Estimates for ideal, clean interfaces

At the ML-r2SCAN+rVV10 level, Mo(110)/Ag2ZnSiO4(010) (remark: this method failed a lab check: work of separation) shows a work of separation of 2.39 J/m². According to ML-r2SCAN+rVV10, a CoAl(110) coating on baddeleyite-structured ZrO2(001) (remark: this method failed a lab check: a work of adhesion's change between two substrates) has a work of separation of 1.58 J/m². At the ML-r2SCAN+rVV10 level, Ce(111) on HfGeO4(112) (scheelite structure) (remark: this method failed a lab check: a work of adhesion's change between two substrates) shows a work of separation of 3 J/m². According to ML-r2SCAN+rVV10, cubic C(111)/K2S(111) has a work of separation of 0.68 J/m². At the ML-r2SCAN+rVV10 level, I4/mmm Pt2Si(100) on I-42d AgInS2(110) (remark: this method failed a lab check: work of separation) shows a work of separation of 1.27 J/m². According to ML-r2SCAN+rVV10, V2AlC(0001)/TiSi2(010) [Fddd] has a work of separation of 4.56 J/m². At the ML-r2SCAN+rVV10 level, P63/mmc Zr(10-11) on I4/mmm Ba2PbO4(001) (remark: this method failed a lab check: work of separation) shows a work of separation of 3.98 J/m². At the ML-r2SCAN+rVV10 level, TmIn3(100)/Cu2CdGeTe4(001) (remark: this method failed a lab check: work of separation) shows a work of separation of 1.43 J/m². At the ML-r2SCAN+rVV10 level, LaCu2(10-10)/BaF2(110) (remark: this method failed a lab check: work of separation) shows a work of separation of 0.94 J/m². According to ML-r2SCAN+rVV10, PtCoO2(0001)/Cu2CdGeTe4(110) (remark: this method failed a lab check: work of separation) has a work of separation of 3.23 J/m². At the ML-r2SCAN+rVV10 level, NaI(110)/SnS(100) shows a work of separation of 0.26 J/m². According to ML-r2SCAN+rVV10, PtGe(011)/NiCl2(0001) (remark: this method failed a lab check: work of separation) has a work of separation of 0.3 J/m². At the ML-r2SCAN+rVV10 level, P21/m TiS3(001) on Pnma LaYO3(001) shows a work of separation of 0.62 J/m². According to ML-r2SCAN+rVV10, Au(111)/CaAg(111) has a work of separation of 2.25 J/m². At the ML-r2SCAN+rVV10 level, Ti3AlC(100)/NaHF2(01-12) (remark: this method failed a lab check: work of separation) shows a work of separation of 0.75 J/m². According to ML-r2SCAN+rVV10, WB2(0001)/BiI3(0001) (remark: this method failed a lab check: work of separation) has a work of separation of 0.98 J/m². According to ML-r2SCAN+rVV10, a Sr(111) coating on Ti-terminated Ti3SiC2(0001) (remark: this method has passed no lab check, and failed one on pairs that react) has a work of separation of 1.79 J/m². At the ML-r2SCAN+rVV10 level, Dy(10-10)/B6As(10-11) (remark: this method failed a lab check: work of separation) shows a work of separation of 3.95 J/m². At the ML-r2SCAN+rVV10 level, P6422 TaSi2(10-10) on P6/mmm YB2(10-11) shows a work of separation of 3.5 J/m². According to ML-r2SCAN+rVV10, Ag2GeO3(001)/SnO2(110) has a work of separation of 1.78 J/m². According to ML-r2SCAN+rVV10, C2/m Ni3Sn4(20-1) on I4/mmm Ba2ZnN2(101) (remark: this method failed a lab check: work of separation) has a work of separation of 1.48 J/m². According to ML-r2SCAN+rVV10, Cr2AlC(10-10)/PdHg(110) has a work of separation of 1.66 J/m². According to ML-r2SCAN+rVV10, CuGaO2(11-20)/Ba4Ta2O9(10-12) has a work of separation of 1.13 J/m². According to ML-r2SCAN+rVV10, V3S(110)/CdTe(110) (remark: this method failed a lab check: work of separation) has a work of separation of 1.09 J/m².